Surrogate-model predictions

[ML-estimated HSE06 hybrid DFT] corundum (aluminium oxide), (Li(Al) + Mg(Al)) complex: binding energy (positive if they attract) (Li_Al(+1) + Mg_Al(-1) → Li_Al–Mg_Al(0)) = 0.76 eV
[estimated HSE06 hybrid DFT] hafnium zirconate (HfZrO4) (Pc), (Mg(Zr) + Zr(O)) complex, alloy with ordered site occupancy: binding energy (positive if they attract) (Mg_Zr(-2) + Zr_O(-2) → Mg_Zr–Zr_O(-4)) = -0.16 eV
[surrogate HSE06 hybrid DFT] 2H-WS2 (P63/mmc), Al on W's site next to a vacancy of W: binding energy (positive if they attract) (between neutral defects) = 1.03 eV
[estimated HSE06 hybrid DFT] beta-gallia, (N(i) + Na(i)) complex: binding energy (positive if they attract) (N_i(-1) + Na_i(+1) → N_i–Na_i(0)) = 0.92 eV